BiZnF6 [R-3] / ML-r2SCAN meta-GGA / ρ0λ along the best axis 28 ×10⁻¹⁶ Ω m²